Estimates, from a fitted model

# ML-estimated shear modulus [gigapascals]; ML-estimated Debye temperature [kelvin]; ML-estimated bulk modulus B [GPa]; ML-estimated formation enthalpy per atom [eV/at.]
Ti<sub>2</sub>BO (P6<sub>3</sub>/mmc, #194) = 134, 721, 216, -1.9
V<sub>0.21</sub>Si<sub>0.555</sub>Ge<sub>0.185</sub>O<sub>2</sub> = 36.4, 486, 46.0, -2.7
Mg<sub>1.98</sub>Zn<sub>0.02</sub>Si<sub>0.49</sub>Sn<sub>0.5</sub>Bi<sub>0.01</sub> = 39.0, 422, 47.8, -0.24
Ti<sub>3</sub>AlSi<sub>2</sub> = 93, 615, 135, -0.73
Be<sub>2</sub>Si<sub>2</sub>AsSb<sub>3</sub> = 45.4, 356, 70, -0.07
Ti7VN4 = 116, 614, 207, -1.4
LiNb2FS10 = 14.1, 259, 24.6, -0.9
HoAs<sub>2</sub> = 47.3, 281, 81, -1.1